Machine-learning estimates for known or invented materials (not simulated directly):

Cd₄SeTe₃ (space group Pmn2₁, orthorhombic), at T = 300 K by ML-r2SCAN+rVV10 => median v_g of heat-carrying phonons 1.5 km s⁻¹
Zn3MoN4 (space group Pmn21), at 300 K by ML-DFT (r2SCAN) => median v_g of heat-carrying phonons 3.0 km s⁻¹
calcium metaplumbate (CaPbO₃) (space group R3̄, rhombohedral), at T = 300 K by ML-r2SCAN+U => median v_g of heat-carrying phonons 2.6 km s⁻¹
lithium magnesium cadmium chloride Li₂₄MgCd₃Cl₃₂ (space group Pnna, orthorhombic), at T = 300 K by ML-DFT (r2SCAN) => median v_g of heat-carrying phonons 2.4 km s⁻¹
fergusonite-type samarium tantalate, at T = 300 K by ML-DFT (r2SCAN) => median v_g of heat-carrying phonons 2.7 km s⁻¹
Zn5Te6 (space group Cccm), at 300 K by ML-r2SCAN+rVV10 => median v_g of heat-carrying phonons 1.7 km s⁻¹
Cs₂Ti(BrO₃)₆ (space group R3̄, rhombohedral), at T = 300 K by ML-DFT (r2SCAN) => median v_g of heat-carrying phonons 1.6 km s⁻¹
lanthanum actinium selenide LaAcSe₃ (space group Pnma, orthorhombic), at T = 300 K by ML-DFT (r2SCAN) => median v_g of heat-carrying phonons 1.8 km s⁻¹
strontium iron uranium oxide Sr₁₀FeU₄O₂₀ (space group I4/m, tetragonal), at T = 300 K by ML-r2SCAN+U => median v_g of heat-carrying phonons 2.6 km s⁻¹
barium lanthanum chromium oxide BaLaCrO₄ (space group I4mm, tetragonal), at T = 300 K by ML-r2SCAN+U => median v_g of heat-carrying phonons 3.0 km s⁻¹
Na3CuFe2O6 (space group C2/m), at 300 K by ML-r2SCAN+U => median v_g of heat-carrying phonons 3.9 km s⁻¹
zinc hydride (ZnH₂) (space group Ibam, orthorhombic), at T = 300 K by ML-DFT (r2SCAN) => median v_g of heat-carrying phonons 2.4 km s⁻¹
AlSi₃HgAsP₂ (space group P1, triclinic), at T = 300 K by ML-DFT (r2SCAN) => median v_g of heat-carrying phonons 2.5 km s⁻¹
Te₆SeO₁₂ (space group R3̄, rhombohedral), at T = 300 K by ML-DFT (r2SCAN) => median v_g of heat-carrying phonons 1.9 km s⁻¹
Mg₂Zr₃ScBIN₇ (space group P2₁/m, monoclinic), at T = 300 K by ML-DFT (r2SCAN) => median v_g of heat-carrying phonons 3.2 km s⁻¹
Zn2GaPS6 (space group P-3m1), at 300 K by ML-DFT (r2SCAN) => median v_g of heat-carrying phonons 2.6 km s⁻¹
cobalt tin oxide Co₂Sn₂O₇ (space group Fd3̄m, cubic), at T = 300 K by ML-DFT (r2SCAN) => median v_g of heat-carrying phonons 3.6 km s⁻¹
yttrium bismuth telluride YBiTe₃ (space group P6̄2m, hexagonal), at T = 300 K by ML-r2SCAN+rVV10 => median v_g of heat-carrying phonons 1.3 km s⁻¹
gallium ruthenium molybdenum oxide GaRuMoO₆ (space group P4₂nm, tetragonal), at T = 300 K by ML-DFT (r2SCAN) => median v_g of heat-carrying phonons 4.0 km s⁻¹
Ca10(PO4)6Te (space group P-3), at 300 K by ML-DFT (r2SCAN) => median v_g of heat-carrying phonons 2.6 km s⁻¹
sodium copper oxide Na₃CuO₃ (space group P4₂/mnm, tetragonal), at T = 300 K by ML-DFT (r2SCAN) => median v_g of heat-carrying phonons 2.7 km s⁻¹
RbEuP₄O₁₂ (space group P2₁/c, monoclinic), at T = 300 K by ML-DFT (r2SCAN) => median v_g of heat-carrying phonons 2.1 km s⁻¹
Ba₂Co(SeO₃)₃ (space group P1̄, triclinic), at T = 300 K by ML-r2SCAN+U => median v_g of heat-carrying phonons 2.0 km s⁻¹
La3LiSnS7 (space group P63), at 300 K by ML-DFT (r2SCAN) => median v_g of heat-carrying phonons 2.3 km s⁻¹
Cs₂PtC₂H₂ (space group C2/m, monoclinic), at T = 300 K by ML-DFT (r2SCAN) => median v_g of heat-carrying phonons 1.9 km s⁻¹
potassium mercury arsenide K₄HgAs₂ (space group R3̄m, rhombohedral), at T = 300 K by ML-r2SCAN+rVV10 => median v_g of heat-carrying phonons 1.6 km s⁻¹
YAl3Ge2Cl4O6 (space group P-1), at 300 K by ML-r2SCAN+U+rVV10 => median v_g of heat-carrying phonons 2.5 km s⁻¹
Tl₂V₃NiPtO₁₃ (space group P4/m, tetragonal), at T = 300 K by ML-r2SCAN+U => median v_g of heat-carrying phonons 1.8 km s⁻¹
ZnGe₂F₆ (space group P2₁/c, monoclinic), at T = 300 K by ML-DFT (r2SCAN) => median v_g of heat-carrying phonons 1.5 km s⁻¹
Sr₉La₃LuW₄N₁₈ (space group Cm, monoclinic), at T = 300 K by ML-DFT (r2SCAN) => median v_g of heat-carrying phonons 2.4 km s⁻¹
Ru₅GeO₁₂ (space group C2/m, monoclinic), at T = 300 K by ML-r2SCAN+U+rVV10 => median v_g of heat-carrying phonons 4.0 km s⁻¹
Pb2GaFeO6 (space group Fm-3m), at 300 K by ML-r2SCAN+U => median v_g of heat-carrying phonons 2.4 km s⁻¹